Output of a DFT surrogate for materials that may not exist:

When La4BAl (C2/c, No. 15) is calculated with ML-r2SCAN, the unscreened plasma frequency is 2.19 eV.
When HfPt2Zn4 (I4/mmm, No. 139) is calculated with ML-r2SCAN, the unscreened plasma frequency is 4.68 eV.
When Mg3Rh2Pt (P-3m1, No. 164) is calculated with ML-r2SCAN, the unscreened plasma frequency is 6.13 eV.
When Sn3As (Pmm2) is calculated with ML-r2SCAN+rVV10, the unscreened plasma frequency is 7.19 eV.
We ran ML-r2SCAN on ScZrPd2Cu2V2 (P-3, No. 147) and found that its unscreened plasma frequency is 2.22 eV.
When BaCaMg3Sc2Zn5 (Pmma, No. 51) is calculated with ML-r2SCAN, the unscreened plasma frequency is 3.36 eV.
When YScGa (C2/m, No. 12) is calculated with ML-r2SCAN, the unscreened plasma frequency is 2.19 eV.
When TaIr2Co3 (Cmmm, No. 65) is calculated with ML-r2SCAN, the unscreened plasma frequency is 3.78 eV.
We ran ML-r2SCAN on MnFe14Si (Cmmm, No. 65) and found that its unscreened plasma frequency is 4.24 eV.
When Pr8Pb3Se4S (R-3m, No. 166) is calculated with ML-r2SCAN+rVV10, the unscreened plasma frequency is 2.96 eV.
We ran ML-r2SCAN on Ni3AlGa (C2/m, No. 12) and found that its unscreened plasma frequency is 4.78 eV.
We ran ML-r2SCAN on MnAg2Au (I4/mmm, No. 139) and found that its unscreened plasma frequency is 6.07 eV.
When La2Pd3BaGe4 (P-4m2, No. 115) is calculated with ML-r2SCAN, the unscreened plasma frequency is 3.71 eV.
We ran ML-r2SCAN on Dy2Cu3Ga (P-1, No. 2) and found that its unscreened plasma frequency is 3.22 eV.
When Hf2MnFe (P4/mmm, No. 123) is calculated with ML-r2SCAN, the unscreened plasma frequency is 4.50 eV.
We ran ML-r2SCAN on SrLa2Cu2 (I4/mmm, No. 139) and found that its unscreened plasma frequency is 3.32 eV.